Surrogate-model predictions

[ML-predicted HSE06] GaAs, copper–titanium defect pair (Cu_Ga–Ti_Ga): E_bind (Fermi energy at mid-gap, > 0 is attractive) = 0.66 eV